1. ZrNi$_4$Mg (space group F$\bar{4}$3m, cubic): ML-r2SCAN meta-GGA average linear thermal expansion coefficient at 300 K 10.6 ppm/K
2. NaAu$_{31}$S$_{16}$ (space group R$\bar{3}$m, rhombohedral): ML-B3LYP estimated band gap 3.08 eV
3. Y$_3$Ti$_9$Co$_2$Ir$_4$ (space group P$\bar{6}$2m, hexagonal): ML-r2SCAN meta-GGA estimated band gap 0.00 eV
4. In$_2$CoAlSb$_4$ (1 0 2) surface (space group I$\bar{4}$, tetragonal): ML-r2SCAN meta-GGA E$_{surf}$ 0.59 J m⁻²
5. B1 AlN, $\mathrm{O_{N}}$ center: ML-HSE06 hybrid DFT (remark: further charges may be stable) charge-state transition level (+1/0) referenced to the VBM 5.67 eV
6. LaTlSiI$_4$O$_{14}$ (space group P3, trigonal): ML-HSE06 hybrid DFT estimated band gap 4.41 eV
7. Li$_2$ZrN$_2$ (space group P6$_3$mc, hexagonal): ML-r2SCAN meta-GGA average linear thermal expansion coefficient at 300 K 12.9 ppm/K
8. MgGa$_2$Te$_3$Se (space group P1, triclinic): ML-r2SCAN+rVV10 G-modulus 18.0 GPa
9. In0.9375Al0.0625As0.875Sb0.125/Al0.75Ga0.25Sb on AlAs0.1875Sb0.8125(001): ML-HSE06 with spin–orbit coupling (remark: this method failed a lab check) band offset CBM(Al$_{0.75}$Ga$_{0.25}$Sb) − CBM(In$_{0.9375}$Al$_{0.0625}$As$_{0.875}$Sb$_{0.125}$) 1.27 eV
10. BL Bi$_2$Se$_2$Te: ML-r2SCAN+rVV10 (remark: this method failed a lab check) work of separation W$_{sep}$ 0.292 J m⁻²
11. Ca$_2$La$_{11}$Ge$_3$N$_{11}$ (1 1 1) surface (space group Cmm2, orthorhombic): ML-RPBE adsorption energy of atomic hydrogen at the GGA-RPBE level -0.64 eV
12. Cu$_5$CdGe$_2$O$_8$ (space group C2/m, monoclinic): ML-r2SCAN meta-GGA incompressibility 145 GPa
13. SrBiO$_3$(10$\bar{1}$) on top of BaBiO$_3$(010), fit 3: ML-r2SCAN+rVV10 (remark: this method failed a lab check) W$_{sep}$ 1.91 J m⁻²
14. Sr$_2$Fe$_3$O$_8$ (space group C2/m, monoclinic): ML-r2SCAN+U average linear thermal expansion coefficient at 300 K 7.9 ppm/K
15. AgMg(110) on Li3PO4(110) (lithiophosphate structure): ML-r2SCAN+rVV10 with HSE06 band edges n-type Schottky barrier height 3.74 eV
16. BaCa$_7$LaAlSn (space group I4/mmm, tetragonal): ML-r2SCAN meta-GGA estimated band gap 0.00 eV